Q: What does ML-r2SCAN meta-GGA give for a neutral missing Y atom in YFeGeH [P4/nmm] (Y-rich conditions)?
A: The ΔE_f is 4.46 eV.

Q: What does ML-r2SCAN meta-GGA give for a neutral missing O atom in Fe2CO5 [P-1] (O-rich conditions)?
A: The ΔE_f is 3.28 eV.